# ML estimates for possibly hypothetical materials

Calculations on Se vacancy in MoSeS (space group R3m) (in the growth that favours it most) with ML-r2SCAN+rVV10 with HSE06 band edges (remark: further charges may be stable) yield a defect formation energy at mid-gap of 1.54 eV.

With ML-r2SCAN with HSE06 band edges, we obtain for the point defect V_Zn in monoclinic Zn₃SrO₄ (space group Cm) (optimal growth conditions for forming the defect) (remark: further charges may be stable) a defect formation energy at mid-gap of 2.87 eV.

With ML-r2SCAN+rVV10 with HSE06 band edges, we obtain for the point defect Te_Si in monoclinic SiTe₂ (space group P2₁/c) (optimal growth conditions for forming the defect) (remark: further charges may be stable) a defect formation energy at mid-gap of 1.21 eV.

Calculations on the point defect Sn_Na in monoclinic Al₁₁Na₁₀KO₂₂ (space group Cm) with an ML model of the study of a defect (r2SCAN+rVV10, against HSE06's band edges) (remark: further charges may be stable) yield a defect formation energy for a midgap Fermi level, minimized over the allowed atomic chemical potentials of 1.01 eV.

Calculations on In on Ge's site in CdGeP2 (space group I-42d) (in the growth that favours it most) with ML-r2SCAN with HSE06 band edges (remark: further charges may be stable) yield a defect formation energy at mid-gap of 0.36 eV.

Calculations on interstitial Ca in CaBiO3 (space group R3) with an ML model of the study of a defect (r2SCAN, against HSE06's band edges) (remark: further charges may be stable) yield a defect formation energy for a midgap Fermi level, minimized over the allowed atomic chemical potentials of 3.08 eV.

Calculations on the point defect P_S in monoclinic Li₄Na₂S₃ (space group C2/m) (optimal growth conditions for forming the defect) with ML-r2SCAN with HSE06 band edges (remark: further charges may be stable) yield a defect formation energy at mid-gap of 0.89 eV.

With ML-r2SCAN with HSE06 band edges, we obtain for the point defect Caᵢ in monoclinic Cr₂Pa₂Gd₂CaO₁₅ (space group P2₁) (optimal growth conditions for forming the defect) (remark: further charges may be stable) a defect formation energy at mid-gap of 1.17 eV.

Calculations on the point defect S_O in monoclinic Nb₂O₅ (space group C2/m) with an ML model of the study of a defect (r2SCAN, against HSE06's band edges) (remark: further charges may be stable) yield a defect formation energy for a midgap Fermi level, minimized over the allowed atomic chemical potentials of 0.69 eV.

With ML-r2SCAN with HSE06 band edges, we obtain for the point defect Li_Cd in monoclinic CdMg₅O₆ (space group C2/m) (optimal growth conditions for forming the defect) (remark: further charges may be stable) a defect formation energy at mid-gap of -0.99 eV.

Calculations on the point defect V_Pb in orthorhombic PbKAs (space group Pnma) (optimal growth conditions for forming the defect) with ML-r2SCAN with HSE06 band edges (remark: further charges may be stable) yield a defect formation energy at mid-gap of 0.94 eV.

Calculations on the point defect Hᵢ in monoclinic SnGe₇P₁₆ (space group P2/m) with an ML model of the study of a defect (r2SCAN, against HSE06's band edges) (remark: further charges may be stable) yield a defect formation energy for a midgap Fermi level, minimized over the allowed atomic chemical potentials of 1.10 eV.